GaZn<sub>2</sub>CuSe<sub>4</sub> (I-42m), Li<sub>Zn</sub> center
functional: ML-r2SCAN with HSE06 band edges
remark: further charges may be stable
ε(0/-1) − E<sub>v</sub>: 0.08 eV

InH<sub>2</sub>PO<sub>3</sub> (Pna2<sub>1</sub>)
functional: ML-DFT (r2SCAN)
electronic contribution to the dielectric constant: 2.96

Pt<sub>4</sub>N (I4/mmm)
functional: ML-DFT (r2SCAN)
bulk modulus B: 254 GPa

Ac<sub>2</sub>O<sub>2</sub>S (P-3m1), (0001) face, from the bulk band edges
functional: ML-DFT (r2SCAN)
ionization potential: 5.03 eV